Formula & Symmetry & Theory & Index of refraction at 589 nm for light polarized perpendicular to the c-axis \\
\hline
BiOS & I4/mmm, #139 & ML-r2SCAN shifted to the HSE06 gap & 3.26 \\
Sr$_{5}$P$_{3}$H & P6$_{3}$/mcm, #193 & ML-r2SCAN shifted to the HSE06 gap & 3.22 \\
TlBi$_{2}$O$_{4}$I & P4/mmm, #123 & ML-r2SCAN shifted to the HSE06 gap & 2.72 \\
Ca$_{4}$Nb$_{2}$O$_{9}$ & P6$_{3}$/m, #176 & ML-r2SCAN shifted to the HSE06 gap & 1.97 \\
CuCrS$_{2}$ & P3m1, #156 & ML-r2SCAN shifted to the HSE06 gap & 4.08 \\
Ag$_{3}$ScU$_{2}$O$_{9}$ & P-3m1, #164 & ML-r2SCAN shifted to the HSE06 gap & 2.38 \\
BaCdTeO & P6$_{3}$mc, #186 & ML-r2SCAN shifted to the HSE06 gap with spin–orbit coupling & 2.71 \\
PbGe$_{2}$Br$_{6}$ & P-3m1, #164 & ML-r2SCAN+rVV10 shifted to the HSE06 gap & 2.54 \\
Tl2TaI5Cl & I4mm & ML-r2SCAN+rVV10 shifted to the HSE06 gap & 2.64 \\
Sr2ClBrF2 & P4mm & ML-r2SCAN shifted to the HSE06 gap with spin–orbit coupling & 1.75 \\
SmBiOSe$_{2}$ & P4/nmm, #129 & ML-r2SCAN+rVV10 shifted to the HSE06 gap & 3.52 \\
ordered In$_{0.5}$Ga$_{0.5}$Se & P4$_{2}$/m, #84 & ML-r2SCAN+rVV10 shifted to the HSE06 gap & 2.74 \\
ordered In$_{0.75}$Ga$_{0.25}$Te & P31m, #157 & ML-r2SCAN+rVV10 shifted to the HSE06 gap & 3.55 \\
RbGd$_{6}$HgH$_{6}$I$_{6}$Cl$_{9}$ & P3m1, #156 & ML-r2SCAN shifted to the HSE06 gap with spin–orbit coupling & 2.07 \\
FeSrRuO$_{6}$ & P-31c, #163 & ML-r2SCAN+U shifted to the HSE06 gap & 3.38 \\
HgGa$_{2}$Te$_{4}$ & I-4, #82 & ML-r2SCAN+rVV10 shifted to the HSE06 gap & 3.81 \\